Neural-network predictions for possibly hypothetical materials.

When amorphous Sc0.7Ge0.3O1.35 on monolayer WS2 is calculated with ML-r2SCAN with hybrid band edges (remark: a learned potential made the glass; this method failed a lab check), the Ec(insulator) - Ec(semiconductor) is 1.9 eV. We ran ML-r2SCAN with hybrid band edges on a 1L WSe2 channel with an amorphous ErNbO4 dielectric (remark: a learned potential made the glass; this method failed a lab check; 4f levels left out) and found that its Ec(insulator) - Ec(semiconductor) is 0.7 eV. We ran ML-r2SCAN with hybrid band edges on a GaN channel with an amorphous Tm0.5Sr0.5O1.07N0.12 dielectric (remark: a learned potential made the glass; this method failed a lab check; 4f levels left out) and found that its Ec(insulator) - Ec(semiconductor) is 1.2 eV. We ran ML-r2SCAN with hybrid band edges on a 1L MoS2 channel with an amorphous Y0.7P0.3O1.8 dielectric (remark: a learned potential made the glass; this method failed a lab check) and found that its Ec(insulator) - Ec(semiconductor) is 3.5 eV. We ran ML-r2SCAN with hybrid band edges on a Ge channel with an amorphous Si0.8Au0.2O1.63N0.18 dielectric (remark: a learned potential made the glass; this method failed a lab check) and found that its Ec(insulator) - Ec(semiconductor) is 3.1 eV. When a 4H-SiC channel with an amorphous Zr0.6Ba0.4O1.6 dielectric is calculated with ML-r2SCAN with hybrid band edges (remark: a learned potential made the glass; this method failed a lab check), the Ec(insulator) - Ec(semiconductor) is 0.3 eV. When a 4H-SiC channel with an amorphous Tm0.9Ga0.1O1.5 dielectric is calculated with ML-r2SCAN with hybrid band edges (remark: a learned potential made the glass; this method failed a lab check; 4f levels left out), the Ec(insulator) - Ec(semiconductor) is 0.0 eV. When a GaN channel with an amorphous Ta0.9La0.1S2.4 dielectric is calculated with ML-r2SCAN with hybrid band edges (remark: a learned potential made the glass; this method failed a lab check), the Ec(insulator) - Ec(semiconductor) is 0.9 eV. We ran ML-r2SCAN with hybrid band edges on a 1L WSe2 channel with an amorphous P2Si2O9 dielectric (remark: a learned potential made the glass; this method failed a lab check) and found that its Ec(insulator) - Ec(semiconductor) is 2.0 eV. We ran ML-r2SCAN with hybrid band edges on amorphous Hf0.9Al0.1O1.95 on monolayer MoS2 (remark: a learned potential made the glass; this method failed a lab check) and found that its Ec(insulator) - Ec(semiconductor) is 2.3 eV. We ran ML-r2SCAN with hybrid band edges on a GaN channel with an amorphous Y0.7Hf0.3O1.65 dielectric (remark: a learned potential made the glass; this method failed a lab check) and found that its Ec(insulator) - Ec(semiconductor) is 1.6 eV. When amorphous Y0.6Si0.4N1.13 on 3C-SiC is calculated with ML-r2SCAN with hybrid band edges (remark: a learned potential made the glass; this method failed a lab check), the Ec(insulator) - Ec(semiconductor) is 1.7 eV. When a 4H-SiC channel with an amorphous Be2In2O5 dielectric is calculated with ML-r2SCAN with hybrid band edges (remark: a learned potential made the glass; this method failed a lab check), the Ec(insulator) - Ec(semiconductor) is -1.4 eV. When a GaN channel with an amorphous Ta0.6Ge0.4O2.3 dielectric is calculated with ML-r2SCAN with hybrid band edges (remark: a learned potential made the glass; this method failed a lab check), the Ec(insulator) - Ec(semiconductor) is 1.5 eV. We ran ML-r2SCAN with hybrid band edges on a Ga2AsSb channel with an amorphous Ac0.7Hf0.3O1.65 dielectric (remark: a learned potential made the glass; this method failed a lab check) and found that its Ec(insulator) - Ec(semiconductor) is 2.4 eV. When a GaN channel with an amorphous Nb0.8Zr0.2O2.4 dielectric is calculated with ML-r2SCAN with hybrid band edges (remark: a learned potential made the glass; this method failed a lab check), the Ec(insulator) - Ec(semiconductor) is 0.8 eV. We ran ML-r2SCAN with hybrid band edges on a 3C-SiC channel with an amorphous Si0.6Ca0.4O1.6 dielectric (remark: a learned potential made the glass; this method failed a lab check) and found that its Ec(insulator) - Ec(semiconductor) is 3.4 eV. When a 4H-SiC channel with an amorphous Al0.7Pr0.3O1.5 dielectric is calculated with ML-r2SCAN with hybrid band edges (remark: a learned potential made the glass; this method failed a lab check; 4f levels left out), the Ec(insulator) - Ec(semiconductor) is 0.9 eV. When amorphous Ca0.6La0.4O1.2 on GaN is calculated with ML-r2SCAN with hybrid band edges (remark: a learned potential made the glass; this method failed a lab check), the Ec(insulator) - Ec(semiconductor) is 1.3 eV. We ran ML-r2SCAN with hybrid band edges on a 1L MoS2 channel with an amorphous Dy0.8Ta0.2O1.7 dielectric (remark: a learned potential made the glass; this method failed a lab check; 4f levels left out) and found that its Ec(insulator) - Ec(semiconductor) is 3.2 eV. We ran ML-r2SCAN with hybrid band edges on amorphous Y0.7Al0.3O1.09N0.27 on InAs (remark: a learned potential made the glass; this method failed a lab check) and found that its Ec(insulator) - Ec(semiconductor) is 2.9 eV. When a GaN channel with an amorphous Ta0.7Ca0.3O2.05 dielectric is calculated with ML-r2SCAN with hybrid band edges (remark: a learned potential made the glass; this method failed a lab check), the Ec(insulator) - Ec(semiconductor) is 1.7 eV. When a GaN channel with an amorphous B2Zn2O5 dielectric is calculated with ML-r2SCAN with hybrid band edges (remark: a learned potential made the glass; this method failed a lab check), the Ec(insulator) - Ec(semiconductor) is 1.8 eV. When amorphous Zn0.7Ti0.3O1.11N0.12 on GaN is calculated with ML-r2SCAN with hybrid band edges (remark: a learned potential made the glass; this method failed a lab check), the Ec(insulator) - Ec(semiconductor) is 0.5 eV.